a-As-Sb-Ge-S (25 at.% Sb, 5 at.% Ge and 4 at.% S, balance As) was studied in ML-r²SCAN with HSE06's shift (remark: a learned potential made the glass; this method failed a lab check), where its estimated Tauc gap equals 0.50 eV.